Surrogate-model predictions

Pm-3m RuAl(110) on P63/mmc Tm(0001) by estimated r²SCAN+rVV10 => ideal work of separation (W_sep) 3.91 J/m2
NbN (10-10) [P-6m2] on Li3NbO4 (100) [I-43m] by estimated r²SCAN+rVV10 (remark: this method failed a lab check: work of separation) => ideal work of separation (W_sep) 1.72 J/m2
I41/amd Mo2N(101) on Pm-3m RbAu(110) by estimated r²SCAN+rVV10 (remark: this method failed a lab check: work of separation) => ideal work of separation (W_sep) 1.64 J/m2
Pm-3m SrHg(100) on Fm-3m Co2MnAl(100) by estimated r²SCAN+rVV10 => ideal work of separation (W_sep) 2.63 J/m2
R-3m PdCoO2(01-12) on F-43m BeS(110) by estimated r²SCAN+rVV10 (remark: this method failed a lab check: work of separation) => ideal work of separation (W_sep) 0.68 J/m2
TiRe (110) [Pm-3m] on TiSi2 (111) [Fddd] by estimated r²SCAN+rVV10 => ideal work of separation (W_sep) 4.11 J/m2
CoAl(110) on Li3PO4(010) (lithiophosphate structure) by estimated r²SCAN+rVV10 (remark: this method failed a lab check: a work of adhesion's change between two substrates) => separation work 0.52 J/m2
Ti3AlC (100) [Pm-3m] on LaRh (001) [Cmcm] by estimated r²SCAN+rVV10 => ideal work of separation (W_sep) 2.64 J/m2